{"formula": "IrGeS4", "sg": "C2/m", "xc": "ML-r2SCAN+rVV10", "atomization energy per atom with SOC [eV/atom]": 4.26}
{"formula": "Cu2Ag5Ga5", "sg": "C2/m", "xc": "ML-r2SCAN", "atomization energy per atom with SOC [eV/atom]": 3.00}
{"formula": "YGa2Al", "sg": "P4/mmm", "xc": "ML-r2SCAN", "atomization energy per atom with SOC [eV/atom]": 3.80}
{"formula": "Hf4Zr2Ta3Co9N18", "sg": "P6_3/mmc", "xc": "ML-r2SCAN", "atomization energy per atom with SOC [eV/atom]": 6.09}
{"formula": "Au7Ga3", "sg": "P6_3mc", "xc": "ML-r2SCAN", "atomization energy per atom with SOC [eV/atom]": 3.43}
{"formula": "Pd4GaAl", "sg": "Cmcm", "xc": "ML-r2SCAN", "atomization energy per atom with SOC [eV/atom]": 4.51}
{"formula": "Sc4AlRuCu2", "sg": "R-3m", "xc": "ML-r2SCAN", "atomization energy per atom with SOC [eV/atom]": 4.60}
{"formula": "Cs2Na2CdSb2", "sg": "R-3m", "xc": "ML-r2SCAN+rVV10", "atomization energy per atom with SOC [eV/atom]": 1.99}
{"formula": "Ca6MgIr2O12", "sg": "C2/m", "xc": "ML-r2SCAN", "atomization energy per atom with SOC [eV/atom]": 5.35}
{"formula": "Ca2Pb3InGa4", "sg": "P-4m2", "xc": "ML-r2SCAN", "atomization energy per atom with SOC [eV/atom]": 2.60}
{"formula": "Li2LaYO4", "sg": "P2/m", "xc": "ML-r2SCAN+rVV10", "atomization energy per atom with SOC [eV/atom]": 5.97}
{"formula": "PbTeO3(SO3)", "sg": "P-1", "xc": "ML-r2SCAN", "atomization energy per atom with SOC [eV/atom]": 3.85}
{"formula": "Ca8TaNb6CrBi16", "sg": "P-6m2", "xc": "ML-r2SCAN", "atomization energy per atom with SOC [eV/atom]": 3.35}
{"formula": "Ta5Ir6Cu", "sg": "Immm", "xc": "ML-r2SCAN", "atomization energy per atom with SOC [eV/atom]": 7.20}
{"formula": "TiTaMnCo", "sg": "F-43m", "xc": "ML-r2SCAN", "atomization energy per atom with SOC [eV/atom]": 5.28}
{"formula": "YZrAu4", "sg": "P4/mmm", "xc": "ML-r2SCAN", "atomization energy per atom with SOC [eV/atom]": 4.81}
{"formula": "YZr32Sc7Ti8", "sg": "Immm", "xc": "ML-r2SCAN", "atomization energy per atom with SOC [eV/atom]": 5.15}
{"formula": "NbAg4Pt", "sg": "Cmmm", "xc": "ML-r2SCAN", "atomization energy per atom with SOC [eV/atom]": 3.88}
{"formula": "Mg2IrPt", "sg": "Fm-3m", "xc": "ML-r2SCAN", "atomization energy per atom with SOC [eV/atom]": 4.32}
{"formula": "V(SCN)F", "sg": "Pnma", "xc": "ML-r2SCAN+rVV10", "atomization energy per atom with SOC [eV/atom]": 5.39}
{"formula": "ScAuRhNi", "sg": "F-43m", "xc": "ML-r2SCAN", "atomization energy per atom with SOC [eV/atom]": 4.86}
{"formula": "MgCoRu16C3", "sg": "P-3", "xc": "ML-r2SCAN", "atomization energy per atom with SOC [eV/atom]": 5.93}
{"formula": "C13H10I2N2O", "sg": "C2/c", "xc": "ML-r2SCAN+rVV10", "atomization energy per atom with SOC [eV/atom]": 4.96}
{"formula": "Pd3GeCu4", "sg": "P-3m1", "xc": "ML-r2SCAN", "atomization energy per atom with SOC [eV/atom]": 4.16}
{"formula": "In4Hf3O12", "sg": "P1", "xc": "ML-r2SCAN", "atomization energy per atom with SOC [eV/atom]": 5.90}
{"formula": "SrW5Si3", "sg": "Pmm2", "xc": "ML-r2SCAN", "atomization energy per atom with SOC [eV/atom]": 6.09}
{"formula": "Rb2SnTeSe2", "sg": "C2/m", "xc": "ML-r2SCAN+rVV10", "atomization energy per atom with SOC [eV/atom]": 3.04}
{"formula": "Ti5AuGa4", "sg": "P4/mmm", "xc": "ML-r2SCAN", "atomization energy per atom with SOC [eV/atom]": 4.30}
{"formula": "TlRhBr6", "sg": "C2", "xc": "ML-r2SCAN+rVV10", "atomization energy per atom with SOC [eV/atom]": 2.55}
{"formula": "BaCuBr2F2", "sg": "P4mm", "xc": "ML-r2SCAN", "atomization energy per atom with SOC [eV/atom]": 3.89}
{"formula": "Ta2Mn9V4Si3", "sg": "P-3m1", "xc": "ML-r2SCAN", "atomization energy per atom with SOC [eV/atom]": 4.54}
{"formula": "HfSc2B6", "sg": "P6/mmm", "xc": "ML-r2SCAN", "atomization energy per atom with SOC [eV/atom]": 6.67}